Estimated by a model fitted to DFT

Within estimated HSE06, W on Hf's site next to interstitial C in ferroelectric orthorhombic HfO2 is found to have an association energy for W_Hf(+2) + C_i(+2) → W_Hf–C_i(+4) of 0.83 eV.